# Approximate values from a learned model for known or invented materials

[ML-r²SCAN] Cu5PtGa6 in Immm: DOS at the Fermi level = 0.241 per eV per atom
[ML-r²SCAN] Y4Zn3Cu in R-3m: DOS at the Fermi level = 0.79 per eV per atom
[ML-r²SCAN] Hf4NiAs in I422: DOS at the Fermi level = 0.98 per eV per atom
[ML-r²SCAN] La2CoAg3As2 in Pnma: DOS at the Fermi level = 0.182 per eV per atom
[ML-r²SCAN] V3Se2 in R-3c: DOS at the Fermi level = 0.476 per eV per atom
[ML-r²SCAN] YGa3Al2 in P-3m1: DOS at the Fermi level = 0.310 per eV per atom
[ML-r²SCAN] BiIn3Te4 in I4/mmm: DOS at the Fermi level = 0.505 per eV per atom
[ML-r²SCAN] Ag2Mn2Cu in I4mm: DOS at the Fermi level = 0.319 per eV per atom
[ML-r²SCAN] Rh3Be in Imm2: DOS at the Fermi level = 0.75 per eV per atom
[ML-r²SCAN] Y8AuTe4S3 in R-3m: DOS at the Fermi level = 0.453 per eV per atom
[ML-r²SCAN] HfIr2 in Cmmm: DOS at the Fermi level = 0.549 per eV per atom
[ML-r²SCAN+rVV10] Ta2NiO5 in Imma: DOS at the Fermi level = 0.150 per eV per atom
[ML-r²SCAN] Ca6Au5Zn in Cmmm: DOS at the Fermi level = 0.682 per eV per atom
[ML-r²SCAN] La3Au4Pd4 in Immm: DOS at the Fermi level = 0.382 per eV per atom
[ML-r²SCAN] Rh7Zn3 in Pmm2: DOS at the Fermi level = 0.89 per eV per atom
[ML-r²SCAN] Y2Mo4Rh3N3 in C2/c: DOS at the Fermi level = 0.614 per eV per atom